Values estimated by a neural network for known or invented materials:

Tm2Al5B4PdRh8 in Cm was studied in ML-r2SCAN meta-GGA, where its interband ε2 at 0.5 eV equals 49.
Within ML-r2SCAN meta-GGA, W2Au3P5 in R-3m is found to have an interband ε2 at 0.5 eV of 25.5.
Within ML-r2SCAN meta-GGA, MgRh3Zn4 in P4/mmm is found to have an interband ε2 at 0.5 eV of 37.8.
MgPd2PtO6 in Cmmm was studied in ML-r2SCAN meta-GGA, where its interband ε2 at 0.5 eV equals 4.29.
Ca5Y2P8Pd5Pt14 in P1 was studied in ML-r2SCAN meta-GGA, where its interband ε2 at 0.5 eV equals 53.
Within ML-r2SCAN meta-GGA, NInCd in I4/mmm is found to have an interband ε2 at 0.5 eV of 7.5.
Ti2Al3Ir3 in Pm was studied in ML-r2SCAN meta-GGA, where its interband ε2 at 0.5 eV equals 26.6.
Within ML-r2SCAN meta-GGA, Y8PTe3S3 in R-3m is found to have an interband ε2 at 0.5 eV of 47.
Within ML-r2SCAN meta-GGA, La2YAl9Co6 in Pmn21 is found to have an interband ε2 at 0.5 eV of 57.
ZrSiPo in P4/nmm was studied in ML-r2SCAN meta-GGA, where its interband ε2 at 0.5 eV equals 22.1.
Mn2ZnB2 in P4/mbm was studied in ML-r2SCAN meta-GGA, where its interband ε2 at 0.5 eV equals 42.8.
Within ML-r2SCAN meta-GGA, CaRh2Al4 in P4/ncc is found to have an interband ε2 at 0.5 eV of 73.